Estimated by a model fitted to DFT

compound, theory, remark, work of separation W_sep [J/m2]
polar orthorhombic ZrO2(100)/K2PdCl4(001), ML-estimated r2SCAN+rVV10, -, 0.26
Pm-3m Ti3AlC(110) on P-43m Cu3VS4(110), ML-estimated r2SCAN+rVV10, this method failed a lab check: work of separation, 3.17
F-43m GaN(110) on F-43m GaP(110), ML-estimated r2SCAN+rVV10, -, 1.71
IrO2(100)/Mo2N(101), ML-estimated r2SCAN+rVV10, -, 5.51
P6/mmm AlB2(10-11) on R-3 ZnTiO3(0001), ML-estimated r2SCAN+rVV10, this method failed a lab check: work of separation, 1.31
Pb(111)/MoB2(01−12) (rhombohedral MoB2 type) stack, ML-estimated r2SCAN+rVV10, "this method has passed no lab check, and failed one on pairs that react", 1.98
I-42d CdSnP2(101) on P42/mnm MnO2(110), ML-estimated r2SCAN+rVV10, -, 1.32
Nb4AlC3(0001)/Sn(110), ML-estimated r2SCAN+rVV10, -, 3.07
YPd3(110)/BaCu4S3(011), ML-estimated r2SCAN+rVV10, this method failed a lab check: work of separation, 1.88
TaIr3(100)/CoGe(001), ML-estimated r2SCAN+rVV10, -, 4.85
Fm-3m Fe3Al(111) on Pm-3m ErMg(111), ML-estimated r2SCAN+rVV10, -, 3.01
MoSi2(101)/SrN6(011), ML-estimated r2SCAN+rVV10, this method failed a lab check: work of separation, 0.6
Pnma Cr3C2(100) on Cmce CoGe2(111), ML-estimated r2SCAN+rVV10, -, 3.7
CuAl2(211)/Sc2C(0001), ML-estimated r2SCAN+rVV10, -, 2.84
Cu(111)/CdAs2O6(10-11), ML-estimated r2SCAN+rVV10, this method failed a lab check: work of separation, 1.19
P21/c MoO2(10-1) on F-43m NiMnSb(111), ML-estimated r2SCAN+rVV10, -, 2.23
Ru(10-10)/TiRu(110), ML-estimated r2SCAN+rVV10, -, 5.34
P63/m PrBr3(10-10) on R-3 ZnSnF6(01-12), ML-estimated r2SCAN+rVV10, -, 0.27
Nb3Au(100)/Tm(0001), ML-estimated r2SCAN+rVV10, -, 3.47
NbPd3(101)/Ta2Se(001), ML-estimated r2SCAN+rVV10, -, 1.87
FeNi3(110)/V2C(010), ML-estimated r2SCAN+rVV10, -, 4.56
Sr(0001)/Nb3Si2(111), ML-estimated r2SCAN+rVV10, -, 1.88
CuAl2(211)/MgAg(110), ML-estimated r2SCAN+rVV10, -, 2.07
PdCoO2(0001)/Ru(10-11), ML-estimated r2SCAN+rVV10, -, 5.74